Throughout this document, values are a machine-learned model's estimates of what the named functional would produce, not calculations or measurements. Some random noise has been added.

The ML-HSE06 result for the pair binding energy for neutral pair from neutral constituents (energy released on pairing) of the complex formed by O-site F and O-site Te in anatase titanium dioxide is 0.6 eV.
We report the ML-r2SCAN+rVV10 work of separation after relaxation for an overlayer of Pt3Sn(111) on Y2Si2O7(110) with O at a dose of 9.5e14 cm^-2 at the buried interface (remark: this method failed a lab check: a work of adhesion's change between two substrates) as about 1.3 J m⁻².
The table lists the ML-r²SCAN energy of segregation (dopant at the optimal interface site minus dopant in the semiconductor) for a single Pd interstitial sitting between the Ti2In5 (relaxed from COD 7222709) film and the Si(111) surface (remark: an idealized interface) as -1.6 eV.
Modelling a Sn–N defect pair (Sn(Y)–N(O)) in cubic Y2O3 with ML-HSE06, one finds that the pair binding energy (positive means attraction) for neutral pair from neutral constituents is about 4.1 eV.
